Estimates for ideal, clean interfaces

Fm-3m HfN(100) on P4/nmm TaMoN(001) was studied in ML-predicted r2SCAN+rVV10, where its interfacial work of separation equals 3.37 J/m².
P63/mmc C(0001) on P-3m1 Pr2O2Se(0001) was studied in ML-predicted r2SCAN+rVV10 (remark: this method failed a lab check: work of separation), where its interfacial work of separation equals 0.35 J/m².
P21/m ZrTe3(001) on Fm-3m HoS(100) was studied in ML-predicted r2SCAN+rVV10, where its interfacial work of separation equals 1.01 J/m².
Within ML-predicted r2SCAN+rVV10, Ni(001) on TiSi-ended Ti5Si3(0001) (Mn5Si3 structure) (remark: this method has passed no lab check, and failed one on pairs that react) is found to have an interfacial work of separation of 4.44 J/m².
Within ML-predicted r2SCAN+rVV10, F-43m SiC(100) on I-42m Cu2CdGeTe4(001) is found to have an interfacial work of separation of 2.48 J/m².
Within ML-predicted r2SCAN+rVV10, Pnma Ir3Si4(100) on Fm-3m Rh(111) is found to have an interfacial work of separation of 4.41 J/m².
Within ML-predicted r2SCAN+rVV10, Fm-3m Ni(111) on P42/mnm MoO2(001) is found to have an interfacial work of separation of 1.94 J/m².
Within ML-predicted r2SCAN+rVV10, R-3m RbSmO2(10-11) on I-42d AgAlSe2(110) is found to have an interfacial work of separation of 0.95 J/m².
P42/mnm IrO2(100) on P4/mmm TaRu(101) was studied in ML-predicted r2SCAN+rVV10, where its interfacial work of separation equals 5.13 J/m².
La(001) on YF3(111) was studied in ML-predicted r2SCAN+rVV10 (remark: this method failed a lab check: a work of adhesion's change between two substrates), where its interfacial work of separation equals 0.9 J/m².
Rh(111) on Li-ended LiAlO2(101) (γ-LiAlO2 structure) was studied in ML-predicted r2SCAN+rVV10 (remark: this method failed a lab check: a work of adhesion's change between two substrates), where its interfacial work of separation equals 0.8 J/m².
Within ML-predicted r2SCAN+rVV10, P42/nmc HfO2(101) on R-3m NiCl2(0001) is found to have an interfacial work of separation of 0.35 J/m².